Rough figures, taken from calculations and perturbed at random

Task: estimate the approximate HSE06 result for Li in place of one Al atom paired with Si on the Al site in wurtzite AlN (space group P63mc).
Answer: energy of the +1/0 transition below the conduction band bottom 4.93 eV

Task: estimate the approximate HSE06 result for calcium replacing a gallium atom paired with a Sn_Ga substitution in β-Ga2O3.
Answer: complex binding energy with E_F at the conduction band's bottom 0.69 eV

Task: estimate the approximate HSE06 result for a C_O substitution paired with strontium on the hafnium site in HfZrO4 (space group Pc) (an ordered alloy) (remark: the host may rearrange around C_O–Sr_Hf(+2); the host may rearrange around C_O(+4)).
Answer: binding energy associated with C_O(+4) + Sr_Hf(-2) → C_O–Sr_Hf(+2) 1.58 eV

Q: What does approximate r2SCAN give for the Mn interstitial in charge state +1 in ZnTe (space group F-43m) (zinc-blende, unpaired electrons: 4)?
A: The long-range migration barrier (in all three dimensions) is 0.2 eV.

Task: estimate the approximate HSE06 result for the V_Al-H_i complex in α-Al2O3 (remark: the host may rearrange around v_Al–H_i(+1); v_Al can rearrange into a lower defect).
Answer: binding energy of the pair in charge state +1 1.61 eV

Q: What does approximate HSE06 give for Cl on C's site next to interstitial H in 4H-SiC?
A: The fixed-charge binding energy (q = -1) is 1.81 eV.

Q: What does approximate HSE06 give for Al on Hf's site next to Ba on Hf's site in monoclinic HfO2 (remark: the host may rearrange around Al_Hf–Ba_Hf(0); the host may rearrange around Ba_Hf(0))?
A: The binding energy (positive if they attract) (Al_Hf(0) + Ba_Hf(0) → Al_Hf–Ba_Hf(0)) is 2.05 eV.

Task: estimate the approximate HSE06 result for the first-neighbour pair formed by substitutional Ge on the Ga site and a vacancy left by a missing N atom in wurtzite GaN.
Answer: pair binding energy (Ge_Ga(+1) + v_N(-1) → Ge_Ga–v_N(0)) 1.41 eV

Task: estimate the approximate HSE06 result for As occupying one Ga site next to Ga substituting for As in cubic GaAs.
Answer: binding energy of the pair in charge state -2 1.91 eV

Task: estimate the approximate HSE06 result for C on B's site next to interstitial H in cubic BN.
Answer: binding energy of the -2 complex 1.9 eV

Q: What does approximate HSE06 give for a vacant O site immediately neighbouring Zr occupying one In site in cubic In2O3?
A: The (+2/+1) level measured from the valence band maximum is 2.09 eV.

Task: estimate the approximate HSE06 result for tin in place of one germanium atom beside sulfur in place of one germanium atom in germanium.
Answer: binding energy (positive if they attract) (S_Ge(+1) + Sn_Ge(0) → S_Ge–Sn_Ge(+1)) 0.34 eV